compound  space group  method  remark  predicted band-gap energy [eV]
Mg5Pd4Cu  P4/mmm  ML-r2SCAN  -  0.00
triclinic Tb3Al24BTe12Mo2  P1  ML-r2SCAN  4f levels left out  0.00
rhombohedral RuZr3ErLa3  R-3m  ML-r2SCAN  4f levels left out  0.00
tetragonal Ag2InZn2AlHfY  P4/mmm  ML-r2SCAN  -  0.00
monoclinic Ba2TeSe4  P2_1/m  ML-r2SCAN+rVV10  -  0.99
hexagonal SnCuP  P6_3mc  ML-r2SCAN  -  0.00
monoclinic CuIn2Sc3GdO10  P2_1/c  ML-r2SCAN  -  1.34
cubic ReNi6Y12  Im-3  ML-r2SCAN+rVV10  -  0.00